| Compound | Functional | Remark | Schottky barrier height for electrons [eV] |
|---|---|---|---|
| AuZn(100) on an AgScO2(01-12) substrate | ML-r2SCAN+rVV10 with HSE06 band edges | this method failed a lab check | 1.07 |
| β-Co(111) on a cubic HfO2(110) substrate, fit 2 | ML-r2SCAN+rVV10 with HSE06 band edges | this method failed a lab check | 2.06 |
| LaSe(100) on a Ba3P14(010) substrate | ML-r2SCAN+rVV10 with HSE06 band edges | this method failed a lab check | 0.55 |
| P63/mmc Ti2AlC(0001) on F-43m ErNiSb(110) | ML-r2SCAN+rVV10 with HSE06 band edges | this method failed a lab check; 4f levels left out | 0.12 |
| Sb2Te(0001) on a SiO2(100) [P4_12_12] substrate | ML-r2SCAN+rVV10 with HSE06 band edges | this method failed a lab check | 3.28 |
| P-3m1 ZrTe2(0001) on R-3 CaPtF6(11-20) | ML-r2SCAN+rVV10 with HSE06 band edges | this method failed a lab check | 0.83 |
| NbRh3(110) on a Na2Te(110) substrate, fit 2 | ML-r2SCAN+rVV10 with HSE06 band edges | this method failed a lab check | 0.69 |
| HoTe(100) on a CeO2(111) substrate | ML-r2SCAN+rVV10 with HSE06 band edges | this method failed a lab check; 4f levels left out | 0.72 |
| I4/mmm In(110) on P42/mnm FeGa3(001) | ML-r2SCAN+rVV10 with HSE06 band edges | this method failed a lab check | 0.39 |
| Ti2AlN(10-10) on a hexagonal MoTe2(0001) substrate | ML-r2SCAN+rVV10 with HSE06 band edges | this method failed a lab check | 0.32 |
| Al(100) on a BaAu2O4(100) substrate | ML-r2SCAN+rVV10 with HSE06 band edges | this method failed a lab check | 0.96 |
| Fd-3m LaMg2(100) on P4/nmm BiOBr(001) | ML-r2SCAN+rVV10 with HSE06 band edges | this method failed a lab check | -0.52 |